Estimated by a model fitted to DFT

ε-GaSe(0001)/orthorhombic AlInN2(110) [wurtzite (10-10)]
functional: ML-r²SCAN+rVV10
W_sep: 0.42 J/m²

monoclinic TaS3(10-1)/fcc Ni(110)
functional: ML-r²SCAN+rVV10
W_sep: 2.09 J/m²

hexagonal WC(10-10)/B2 HoMg(100)
functional: ML-r²SCAN+rVV10
W_sep: 3.87 J/m²

Pm-3m ZrRh3(100) on Fd-3m LiZn(100)
functional: ML-r²SCAN+rVV10
W_sep: 3.31 J/m²

cubic ThN(110)/β-Ta2N(10-10)
functional: ML-r²SCAN+rVV10
W_sep: 3.59 J/m²

cubic Ba3SnO(110)/rhombohedral LaCuO3(11-20)
functional: ML-r²SCAN+rVV10
W_sep: 1.96 J/m²

C15 YRh2(111)/monoclinic Te2O5(100)
functional: ML-r²SCAN+rVV10
remark: this method failed a lab check: work of separation
W_sep: 4.49 J/m²

I4/mcm Hf2Ge(101) on Pm-3m YAg(110)
functional: ML-r²SCAN+rVV10
W_sep: 2.37 J/m²

NaTl-type LiGa(110)/cubic LaNi2(110)
functional: ML-r²SCAN+rVV10
W_sep: 2.18 J/m²

P63/mmc Mo2GaC(0001) on P63/mmc Cd(10-11)
functional: ML-r²SCAN+rVV10
W_sep: 3.07 J/m²

cubic YSe(100)/orthorhombic IrSi(101)
functional: ML-r²SCAN+rVV10
W_sep: 2.41 J/m²

rhombohedral PdCoO2(0001)/monoclinic Al2Ge2O7(110)
functional: ML-r²SCAN+rVV10
remark: this method failed a lab check: work of separation
W_sep: 1.75 J/m²

P42/mnm CrO2(110) on P-3m1 Zr5Te6(10-11)
functional: ML-r²SCAN+rVV10
W_sep: 1.64 J/m²

tetragonal CuMnAs(100)/L12 VRh3(100)
functional: ML-r²SCAN+rVV10
W_sep: 3.82 J/m²

cubic BaZrO3(100)/tetragonal TmOI(001)
functional: ML-r²SCAN+rVV10
W_sep: 0.37 J/m²

Fm-3m VN(100) on Fm-3m NaCl(110)
functional: ML-r²SCAN+rVV10
remark: this method failed a lab check: work of separation
W_sep: 0.35 J/m²